ML estimates for known or invented materials (not simulated directly)

Calculations on a dilute Ga dopant in elemental bismuth in I4₁/amd, no. 141 with ML-r2SCAN meta-GGA yield a heat of solution with respect to the pure elemental solute of 0.4 eV.